- Zn4InAl4 (I4/mmm): ML-r²SCAN absorptance averaged over the solar spectrum in the opaque limit 10.4 %
- Fe3Co5Ir30Rh2 (I4/mmm): ML-r²SCAN elastic constant C13 223 GPa
- AgCrIO6 (P-31c): ML-r²SCAN RMS Fermi velocity 1.21 ×10⁵ m/s
- RaTi3Cd5O13 (P1): ML-r2SCAN shifted to the HSE06 gap 589 nm birefringence 0.086
- ZrScCoNi8Rh (F-43m): ML-r²SCAN absorptance averaged over the solar spectrum in the opaque limit 34.6 %
- Ba3La3As4P2 (P-62m): ML-r2SCAN+rVV10 m* of holes parallel to the (001) plane 1.18 m_0
- Na2MgHfS4 (P2/m): ML-r2SCAN+SOC spin-orbit-induced spin splitting in the conduction band 0.0 meV
- TlCdClF2 (P4mm): ML-r2SCAN+rVV10 shifted to the HSE06 gap α_dir(589 nm) 0.0 per μm